Surrogate-model predictions

At the ML-predicted hybrid DFT (HSE06) level, a complex of an interstitial H atom and an interstitial vanadium atom in beta-gallia (remark: shallow levels aren't counted) shows a transition level above valence band (+4/+3) of 1.64 eV.
At the ML-predicted HSE06 level, Ag at a site normally held by Cd as a nearest neighbour of a single Ag atom replacing Cd in zinc-blende CdTe [F-43m] (remark: shallow levels aren't counted) shows a thermodynamic charge transition level (-1/-2) from the valence band of 0.54 eV.
According to ML-estimated HSE06, Sc at a site normally held by Zr paired with Zn substituting for Zr at nearest-neighbour distance in monoclinic ZrO2 (remark: shallow levels aren't counted) has a ε(-1/-3) above the valence band maximum of 1.59 eV.
According to ML-estimated HSE06, the Cu_i-N_i pair in α-Al2O3 (remark: shallow levels aren't counted) has a E(+3/+2) − E_VBM of 1.68 eV.
At the ML-predicted HSE06 level, a complex of Nb substituting for Zn and a Zn vacancy in zinc-blende ZnSe [F-43m] (remark: shallow levels aren't counted) shows a +1/-1 level relative to the VBM of 0.34 eV.
According to ML-HSE06, the Sb_Si substitutional defect in the first coordination shell of substitutional Al on the Si site in sinoite (Si2N2O) (remark: shallow levels aren't counted) has an energy of the 0/-2 transition above the valence band top of 4.61 eV.
At the ML-estimated HSE06 level, substitutional Mo on the B site next to an extra Be atom between lattice sites in cubic BN (remark: shallow levels aren't counted) shows a ε(+4/+3) above the valence band maximum of 0.74 eV.
According to surrogate HSE06, a single S atom replacing O next to one N atom in an interstitial position in rutile GeO2 [P42/mnm] (remark: shallow levels aren't counted) has a (+3/+1) level measured from the valence band maximum of 1.23 eV.
At the estimated HSE06 level, the C_O-O_i complex in bixbyite Y2O3 (remark: shallow levels aren't counted) shows a thermodynamic charge transition level (0/-1) from the valence band of 4.07 eV.
According to surrogate HSE06, an interstitial Ni atom as a nearest neighbour of Ge at a site normally held by Mo in 2H-MoS2 [P63/mmc] (remark: shallow levels aren't counted) has an energy of the 0/-1 transition above the valence band top of 0.59 eV.
According to ML-HSE06, calcium substituting for aluminum paired with a nitrogen atom at an interstitial site in wurtzite AlN (remark: shallow levels aren't counted) has a transition level above valence band (+1/0) of 1.22 eV.
At the ML-predicted HSE06 level, one F atom in an interstitial position paired with the C_In substitutional defect at nearest-neighbour distance in bixbyite In2O3 (remark: shallow levels aren't counted) shows a ε(+1/0) above the valence band maximum of 1.14 eV.
At the estimated HSE06 level, a complex of C at a Si site and interstitial Mn in diamond cubic Si (remark: shallow levels aren't counted) shows a ε(+2/+1) above the valence band maximum of 0.25 eV.
At the surrogate HSE06 level, the Y_Si-Cu_i pair in zircon, ZrSiO4 (remark: shallow levels aren't counted) shows a +2/+1 ionization level above the VBM of 0.7 eV.
According to ML-estimated HSE06, a pair made of Hf-site Mg and the vanadium interstitial in monoclinic HfO2 [#14] (remark: shallow levels aren't counted) has a (−/2−) double acceptor level above the valence band of 4.69 eV.
According to ML-predicted HSE06, As on Si's site next to interstitial Cr in β-Si3N4 (remark: shallow levels aren't counted) has an energy of the +3/+2 transition above the valence band top of 0.53 eV.